compound	method	remark	work of separation W$_{sep}$ [J/m2]
R-3m Pt3Te4(0001) on P63/mmc WSe2(0001)	ML-r2SCAN+rVV10	this method failed a lab check	0.34
monoclinic Ir$_4$Si$_5$(001) on hexagonal AlN(10-10)	ML-r2SCAN+rVV10	this method failed a lab check	2.69
P-Ti$_3$AlC(100) on L12-ordered CuAu$_3$(100)	ML-r2SCAN+rVV10	this method failed a lab check	3.51
rhombohedral BaTiO$_3$(11-20) on rhombohedral CaPdF$_6$(11-20), lattice match 2	ML-r2SCAN+rVV10	this method failed a lab check	1.14
Fm-3m LiCl(100) on F-43m AgI(110)	ML-r2SCAN+rVV10	this method failed a lab check	0.13
cubic AlAs(111)A on tetragonal Ca$_4$Sb$_2$O(001)	ML-r2SCAN+rVV10	this method failed a lab check	0.91
Pnnm In4Se3(010) on R-3 Zn2SiO4(11-20)	ML-r2SCAN+rVV10	this method failed a lab check	0.75
rhombohedral NaHoS$_2$(10-14) on cubic InP(100)	ML-r2SCAN+rVV10	this method failed a lab check	0.85
orthorhombic Nb$_3$B$_4$(101) on orthorhombic Ru$_5$Si$_3$(010)	ML-r2SCAN+rVV10	this method failed a lab check	4.70
F-43m LiAlGe(110) on Cmce LaOS(201)	ML-r2SCAN+rVV10	this method failed a lab check	1.28
cubic HgF$_2$(110) on orthorhombic LaScO$_3$(001), lattice match 2	ML-r2SCAN+rVV10	this method failed a lab check	2.12
cubic AlAs(110) on tetragonal InGaSb$_2$(100) [zincblende (110)], lattice match 2	ML-r2SCAN+rVV10	this method failed a lab check	0.70
cubic ZrC(100) on rhombohedral B(01-12)	ML-r2SCAN+rVV10	this method failed a lab check	2.68
orthorhombic PrScO$_3$(100) on hexagonal MoN(10-10)	ML-r2SCAN+rVV10	this method failed a lab check	2.29
cubic CdTe(110) on orthorhombic InOF(101)	ML-r2SCAN+rVV10	this method failed a lab check	0.53
wurtzite-derived Mg$_2$PN$_3$(100) on rhombohedral LiNbO$_3$(11-20)	ML-r2SCAN+rVV10	this method failed a lab check	1.81